Rough figures, taken from calculations and perturbed at random

approximate HSE06 run on wurtzite GaN, C on N's site next to Zn on Ga's site finished: binding energy (positive if they attract) (C_N(-1) + Zn_Ga(-1) → C_N–Zn_Ga(-2)) = -1.08 eV